Neural-network predictions for materials that may not exist (not calculations)

Calculations on the Pa-3 PdSb2(100)/R-3c PrAlO3(01-12) interface with ML-r2SCAN+rVV10 yield a shortest distance across the interface of 2.02 Å.
Calculations on HfWSe4Cl2 in C2 with ML-r2SCAN with spin–orbit coupling yield an energy separation of the spin-split conduction bands of 14.5 meV.
With ML-DFT-r2SCAN, we obtain for FeCu2SnPt2 in P1 a reflectance at 650 nm of 58.8 %.
With ML-DFT-r2SCAN, we obtain for Al12SnO20 in I23 a maximum longitudinal piezoelectric modulus e of 0.33 C/m2.
Calculations on amorphous Fe75B7Si12P6 with ML-DFT-r2SCAN (remark: a learned potential made the glass) yield an average bond length of 2.529 Å.
With ML-r2SCAN+rVV10, we obtain for Cr2Ag2Te4Se3 in Pm a volume-normalized absorption cross section of a small nanosphere in water (700–1350 nm) of 5.98 μm²/μm³.
With ML-r2SCAN shifted to the HSE06 gap, we obtain for MgSn3(P2O7)2 in P2_1/c an α at 589 nm (direct transitions only) of 0.0 per μm.
With ML-DFT-r2SCAN, we obtain for Sm2O2(CO3) in C2/c an electron polaron coupling constant α of 3.28.